To the reader: each result here is what a machine-learned model estimates the named functional would give, not a calculation or measurement. Some random noise has been added.

Method: ML-estimated r2SCAN; property: solute segregation energy (energy with the dopant at its preferred interface site less that with it in the semiconductor); structure: Sc at an interstitial site at the interface between Zr2Si and Si(111) (remark: an idealized interface); value: -1.9 eV.
The predicted interfacial dopant segregation energy for the C interstitial at the TiAl/Si(111) interface (remark: an idealized interface), using ML-estimated r2SCAN, is -2.1 eV.
Q: What is the ML-estimated r2SCAN interfacial segregation energy for the Zn_Si substitutional defect at the interface of Si(111) with an overlayer of TiAl2 (relaxed from COD 1528043) (remark: an idealized interface)? A: about -2.58 eV.
Within the ML-estimated r2SCAN approximation, the energy of segregation (dopant at the optimal interface site minus dopant in the semiconductor) for an extra S atom between lattice sites at the interface between ScNiSi (relaxed from COD 1523283) and Si(001) (remark: an idealized interface) takes the value about -3.6 eV.
